# Output of a DFT surrogate for possibly hypothetical materials

We ran ML-r2SCAN+rVV10 with HSE06 band edges on rhombohedral Ga2O3(0001) with a rhombohedral LiRhO2(0001) overlayer and found that its valence-band offset (film minus the substrate) is 1.22 eV.
When cubic ordered Na0.25Li0.75PaO3 (space group Im-3) is calculated with ML-r2SCAN, the electron effective mass is 5.1 m0.
When amorphous Hf0.47Ti0.38Al0.15O1.93 is calculated with ML-r2SCAN+rVV10 (remark: a learned potential made the glass), the gravimetric density is 6.67 g/cm³.
When amorphous B-W (20 at.% W, balance B) is calculated with ML-r2SCAN (remark: a learned potential made the glass), the E_form is 0.02 eV atom⁻¹.
When the TaAl3/AlGaN2(000-1) metal-semiconductor junction is calculated with ML-r2SCAN, the interface energy is 0.48 J/m^2.
When rhombohedral MgFe5Cu2Ni2Au5 (space group R-3) is calculated with ML-r2SCAN, the compression modulus is 149 GPa.
When O vacancy in MgSn2B2O8 (space group P-1) is calculated with ML-DD-RSH-CAM (remark: further charges may be stable), the (0/+) thermodynamic transition level above the valence band edge is 4.08 eV.
We ran ML-HSE06 on rhombohedral ordered Sn0.125Si0.875Ta2O7 (space group R-3) and found that its estimated band gap is 4.91 eV.
When tetragonal MgPd5Au2 (space group I4/mmm) is calculated with ML-r2SCAN, the estimated band gap is 0.00 eV.
We ran ML-r2SCAN with hybrid band edges on an In2AsP channel with an a-Ti0.7Al0.3O1.85 dielectric (remark: a learned potential made the glass; this method failed a lab check) and found that its conduction band offset (insulator minus the semiconductor) is 1.84 eV.
When a dilute Ru solute in bcc Ta is calculated with ML-r2SCAN, the solution energy relative to the elemental solute is -1.34 eV.
When the (103) surface of Ag2CdTiS4 (space group I-42m) is calculated with ML-r2SCAN+rVV10, the specific surface energy is 0.59 J/m^2.
When AlAg3(CN)6·3H2O (space group P63/mcm) is calculated with ML-r2SCAN+rVV10, the electron effective mass is 0.69 m0.
When C49-TiSi2 on InGaAs2(110) is calculated with ML-r2SCAN, the interface energy is 0.97 J/m^2.
When KCoGe2 (space group Fm-3m) is calculated with ML-r2SCAN, the estimated band gap is 0.00 eV.
When tetragonal Au9Ca2Bi (space group I-4) is calculated with ML-r2SCAN, the bare plasma frequency ω_pl is 3.21 eV.
We ran ML-r2SCANh on orthorhombic Ba4Ca10V4O21 (space group P2_12_12_1) and found that its static k value is 17.1.
When the (10-10) surface of hexagonal HfZrBiAs (space group P-6m2) is calculated with ML-RPBE, the adsorption energy of atomic nitrogen at the GGA-RPBE level is -1.31 eV.
We ran ML-r2SCAN on rhombohedral Ca3Pd8Bi (space group R3m) and found that its intrinsic resistivity at 300 K is 52 μΩ-cm.
When Sr2LuNbO6 (space group P-1) (at 300 K) is calculated with ML-r2SCAN, the κ_lat without phonon-isotope scattering is 2.45 W/m·K.
We ran ML-r2SCAN+rVV10 on the CsCl-type TiRe(111)/monoclinic Zn3Mo2O9(10-2) interface (remark: this method failed a lab check) and found that its interface separation energy is 2.44 J/m^2.
We ran ML-HSE06 + SOC on AlP0.3125Sb0.6875/InAs0.375P0.625 on In0.625Al0.375As(001) (remark: this method failed a lab check) and found that its valence-band offset (first layer minus the second layer) is 0.31 eV.
We ran an ML model of a learned potential on amorphous As49Ta31Y20 oxide and found that its specific mass is 5.11 g/cm³.
We ran ML-r2SCAN on Ga on Cd2SeTe(001) and found that its interface energy is 0.39 J/m^2.
When the cubic K2Se(110)/cubic GaSb(110) interface is calculated with ML-r2SCAN+rVV10 (remark: this method failed a lab check), the interface separation energy is 0.61 J/m^2.
We ran ML-r2SCAN on monoclinic Ca4Ag3Se2F14 (space group P2_1/c) and found that its compression modulus is 55 GPa.
When tetragonal Sr8Y12Sn20Pd15 (space group P4/mmm) is calculated with ML-r2SCAN+rVV10, the enthalpy of formation is -0.90 eV atom⁻¹.
We ran ML-r2SCAN+rVV10 on amorphous silicon barium phosphorus oxynitride (Ba/(Si+Ba+P) = 0.29, P/(Si+Ba+P) = 0.27, N/(N+O) = 0.37) (remark: a learned potential made the glass) and found that its E-modulus is 71 GPa.
We ran ML-HSE06 on Ag2PuCl6 (space group P21/c) and found that its estimated band gap is 1.74 eV.
When hexagonal Sc2Co3Ge (space group P6_3/mmc) is calculated with ML-r2SCAN, the bare plasma frequency ω_pl is 2.51 eV.
When the interface of AgNbO3 with CaHfxSn1−xO3 (x = 0.25), coherently strained to (001)-oriented KTaO3 is calculated with an ML model of a dielectric-dependent hybrid + SOC (remark: this method failed a lab check), the valence-band offset (first layer minus the second layer) is 1.46 eV.
When the (001) surface of monoclinic KTlO2 (space group C2) (from the bulk band edges) is calculated with ML-r2SCAN, the ionization energy is 3.53 eV.